The numbers that follow are not calculations or measurements: all are machine-learned estimates of what the specified method would give. Some random noise has been added.

The ML-predicted r2SCAN segregation energy (energy change on moving the dopant from inside the semiconductor to its most stable interface site) for Al occupying one Si site where amorphous Ti0.8Si0.2O2 meets SiGe(001) (remark: an idealized interface; a learned potential made the glass) is about -1.1 eV.
In this work, the complex binding energy (sum of the two neutral formation energies minus that of the neutral pair) for a complex of the Fe_Ge substitutional defect and the Bi-on-O substitution at nearest-neighbour separation in quartz-type GeO2 at the ML-predicted HSE06 level is about 1.9 eV.
Our ML-predicted r2SCAN+rVV10 estimate of the work of separation (relaxed separated slabs minus the joined interface, per unit area, with the impurity on its preferred side) for MoO2(010) (tugarinovite structure) coated with Sb(0001), with F at an areal density of 4.7 nm^-2 at the boundary (remark: this method has passed no lab check, and failed one on pairs that react) is 0.2 J/m2.
According to ML-predicted r2SCAN, the segregation energy (best interface site versus semiconductor bulk, negative values favour pile-up) for Bi at a site normally held by Si at the interface that Si(110) forms with Zr3Cu4Si2 (remark: an idealized interface) equals about -1.34 eV.
Density functional theory with ML-predicted HSE06 puts the capture energy (drop in energy on adding one neutral interstitial to the neutral cluster) for Ta at an interstitial site trapped by the GaV cluster in Ge (Fd-3m) at about 2.87 eV.
Density functional theory with ML-predicted r2SCAN+rVV10 puts the impurity-modified work of separation for Mo-ended SrMoO3(001) (cubic perovskite structure) covered first with 3.2e14 atoms/cm² of B and then with Sb(0001) (remark: this method has passed no lab check, and failed one on pairs that react) at 0.9 J/m2.
